Calculated results with some random noise added

tetragonal rutile SnO2, Ga on Sn's site next to N on O's site | approximate HSE06 (remark: Ga_Sn–N_O(+4) may not be converged; Ga_Sn–N_O(+3) has rearranged away from the named sites) | ε(+4/+3) referenced to the valence band edge: 1.34 eV
zinc-blende ZnS, Mn_i in the +2 charge state, unpaired electrons: 5 | approximate r2SCAN | diffusion barrier (in all three dimensions): 0.77 eV
alpha-Ge, As_Ge-P_Ge complex | approximate HSE06 | E_B (neutral): -0.08 eV
MgO (Fm-3m), B-on-Mg substitution and one Na atom in place of a host Mg atom on neighbouring sites | approximate HSE06 | energy released by the reaction B_Mg(0) + Na_Mg(-1) → B_Mg–Na_Mg(-1): -0.11 eV
HfZrO4 (Pc), W at a Hf site next to an O vacancy, an ordered alloy | approximate HSE06 (remark: some electrons of W_Hf–v_O(-3) may be the host's own; some electrons of W_Hf–v_O(-4) may be the host's own) | ε(-3/-4) referenced to the valence band edge: 5.05 eV
h-BN, nearest-neighbor pair of interstitial H and Be in place of one B atom | approximate HSE06 | ε(0/-2) referenced to the valence band edge: 4.27 eV
alpha-Al2O3 (R-3c), nearest-neighbor pair of a N_O substitution and gallium at an aluminum site | approximate HSE06 (remark: Ga_Al–N_O(+4) may not be converged; N_O(+4) may not be converged) | binding energy for Ga_Al(0) + N_O(+4) → Ga_Al–N_O(+4): 0.76 eV
SnO, B interstitial, q = +1, tetragonal | approximate r2SCAN (remark: r2SCAN's barrier changed by +0.57 eV from the smaller supercell to the larger, so it may not be converged in the cell's size) | migration barrier (within the (0 0 1) plane): 1 eV
silicon, interstitial Cr atom as a nearest neighbour of one Zn atom in place of a host Si atom | approximate HSE06 | complex binding energy with E_F at mid-gap: 1.64 eV
bixbyite In2O3 (Ia-3), vacancy on the O site beside a missing In atom | approximate HSE06 (remark: the host may rearrange around v_In–v_O(+3); the host may rearrange around v_In–v_O(+2)) | E(+3/+2) − E_VBM: 0.28 eV
zinc-blende SiC, B on the Si site paired with B replacing a Si atom | approximate HSE06 | E_B (neutral): 0.74 eV
β-Ga2O3 (C2/m), Sn_Ga-H_i complex | approximate HSE06 | position of the +2/0 level above the VBM: 4.31 eV
wurtzite AlN, nearest-neighbor pair of substitutional Mg on the Al sublattice and Hf replacing an Al atom | approximate HSE06 | thermodynamic charge transition level (+1/0) from the valence band: 0.19 eV
α-quartz SiO2, interstitial H next to one F atom in an interstitial position | approximate HSE06 (remark: F_i can rearrange into a lower defect) | binding energy of the complex formed via F_i(-1) + H_i(+1) → F_i–H_i(0): 2.36 eV
alpha-GaN, Be at a site normally held by Ga and substitutional O on the N site on neighbouring sites | approximate HSE06 | association energy for Be_Ga(-1) + O_N(+1) → Be_Ga–O_N(0): 0.99 eV
m-HfO2, nearest-neighbor pair of Sn at a Hf site and Lu replacing a Hf atom | approximate HSE06 | binding energy (Fermi level at mid-gap): 0.02 eV
zinc-blende GaAs, Te substituting for As beside Se on the As site | approximate HSE06 | binding energy (positive if they attract) (Se_As(+1) + Te_As(+1) → Se_As–Te_As(+2)): -0.36 eV
TiO2, +5 state of Ta_int, rutile | approximate r2SCAN (remark: r2SCAN's barrier changed by -0.34 eV from the smaller supercell to the larger, so it may not be converged in the cell's size; In r2SCAN another form that isn't compact lies up to 0.2 eV below the one that the barrier counts from) | migration barrier (within the (0 0 1) plane): 1.95 eV
WS2 (P63/mmc), C on interstitial sites [0], bulk 2H | approximate HSE06 | diffusion barrier (within the (0 0 1) plane): 2.8 eV
beta-Si3N4 (P63/m), Al_Si-Ge_Si complex | approximate HSE06 | 0/-1 thermodynamic level (from VBM): 1.02 eV
rhombohedral LaAlO3, one Mg atom in place of a host Al atom and the Si-on-Al substitution side by side | approximate HSE06 | binding energy for Mg_Al(+1) + Si_Al(+1) → Mg_Al–Si_Al(+2): -0.11 eV
zinc-blende InP (F-43m), O occupying one P site as a nearest neighbour of the Mg-on-In substitution | approximate HSE06 | binding energy, neutral complex from neutral partners: 1.93 eV
monoclinic ZrO2 (P21/c), La substituting for Zr paired with a N_O substitution | approximate HSE06 (remark: the host may rearrange around La_Zr–N_O(+6); La_Zr–N_O(+6) may not be converged; the host may rearrange around La_Zr(+1)) | fixed-charge binding energy for La_Zr(+1) + N_O(+5) → La_Zr–N_O(+6): 1.51 eV
zinc-blende CdTe (F-43m), first-neighbour pair formed by Ag substituting for Cd and substitutional As on the Te site | approximate HSE06 | location of ε(-1/-2) above the valence band edge: 0.46 eV